Estimates, from a fitted model

# ML-estimated optical refractive index; ML-estimated atomic volume [Å³]; ML-estimated enthalpy of formation [eV atom⁻¹]; ML-estimated melting temperature [K]; ML-estimated energy gap [electron-volts]
MnTm₃H₁₇P₂O₁₉ | 1.62, 9.10, -1.89, 840, 4.71
TcNa₂F₆ | 1.45, 13.33, -2.74, 830, 3.30
CdIS2Sb | 2.99, 26.4, -0.50, 890, 2.00
HgAlSiO₅H | 1.82, 10.47, -2.28, 1200, 4.29
N2H8IrF6 | 1.54, 8.52, -1.20, 490, 3.82
C₀.₉₂N₀.₀₈ | 2.35, 8.90, 0.06, 1800, 2.10
Eu2Co(MoO4)2(TeO3)2 | 2.10, 14.04, -2.11, 1200, 2.55
ZnK₂SO₅ | 1.57, 14.71, -2.00, 1100, 5.99